Q: What does ML-DFT-r2SCAN give for lutetium digermanate in P42/nmc, no. 137?
A: The T_Debye is 465 K.

Task: estimate the ML-DFT-r2SCAN result for SeP3 in R-3m, no. 166.
Answer: T_Debye 285 K

Task: estimate the ML-r²SCAN+U result for Ru2Cr4O9 in P-6, no. 174.
Answer: T_Debye 654 K

Q: What does ML-DFT-r2SCAN give for MnOs3Al2 in P-3m1, no. 164?
A: The T_Debye is 458 K.